trigonal CsYSnCl₆ (cesium yttrium tin chloride) (P312) by ML-r2SCAN+rVV10 -> cohesive energy 3.95 eV/atom
monoclinic C₈H₈Cl₂CoN₄O₈ (C2/c) by ML-r2SCAN+rVV10 -> cohesive energy 4.70 eV/atom
tetragonal Ca₈Ga₂CuSi₇S₃ (P4̄m2) by ML-r²SCAN -> cohesive energy 4.23 eV/atom
monoclinic Cs₂Na₂CeS₄ (cesium sodium cerium sulfide) (C2/m) by ML-r2SCAN+rVV10 -> cohesive energy 3.93 eV/atom
tetragonal CoHgGe (cobalt mercury germanide) (P4/nmm) by ML-r²SCAN -> cohesive energy 2.95 eV/atom
YInAl2O6 (Pmn21) by ML-r²SCAN -> cohesive energy 6.16 eV/atom
tetragonal ScRu₂Ge₂ (scandium ruthenium germanide) (I4/mmm) by ML-r²SCAN -> cohesive energy 5.45 eV/atom
orthorhombic Ru-Al compound RuAl₅ (Pmma) by ML-r²SCAN -> cohesive energy 4.40 eV/atom
monoclinic Ba₂NiAlAs₃ (barium nickel aluminum arsenide) (P2₁/c) by ML-r²SCAN -> cohesive energy 3.97 eV/atom
rhombohedral Ac₂TeS (R3̄m) by ML-r²SCAN -> cohesive energy 5.16 eV/atom
monoclinic Sc₂V₁₇C₂ (scandium vanadium carbide) (C2/m) by ML-r²SCAN -> cohesive energy 5.05 eV/atom
cubic Hf-Zn compound HfZn₂₂ (I4̄3m) by ML-r²SCAN -> cohesive energy 1.77 eV/atom
monoclinic Cr₂ZrTe₄ (chromium zirconium telluride) (C2/m) by ML-r²SCAN -> cohesive energy 3.77 eV/atom
Y12AlBi5 (Immm) by ML-r²SCAN -> cohesive energy 4.24 eV/atom
tetragonal BaPt₅Si (barium platinum silicide) (P4/mmm) by ML-r²SCAN -> cohesive energy 5.47 eV/atom
Lu2AgMg (Fm-3m) by ML-r²SCAN -> cohesive energy 3.46 eV/atom
tetragonal TiAgAuGe₂ (titanium silver gold germanide) (P4mm) by ML-r²SCAN -> cohesive energy 3.90 eV/atom
rhombohedral Pd₃Ag₂Sb₂ (palladium silver antimonide) (R3̄m) by ML-r²SCAN -> cohesive energy 3.55 eV/atom
tetragonal NaLi₂N₃O₉ (P4̄2m) by ML-r2SCAN+rVV10 -> cohesive energy 3.87 eV/atom
monoclinic GaCu₉Te₂Se₆S₄ (Cm) by ML-r2SCAN+rVV10 -> cohesive energy 3.58 eV/atom
tetragonal Mg₃Hg₂S₅ (magnesium mercury sulfide) (I4̄m2) by ML-r2SCAN+rVV10 -> cohesive energy 3.26 eV/atom
hexagonal BaHg₃Ge₄O₁₂ (P6₃/mcm) by ML-r²SCAN -> cohesive energy 4.13 eV/atom
orthorhombic UCe₂S₅ (uranium cerium sulfide) (Pnma) by ML-r²SCAN -> cohesive energy 5.75 eV/atom
Sr2GaAgSn7Au4 (I4/m) by ML-r²SCAN -> cohesive energy 3.40 eV/atom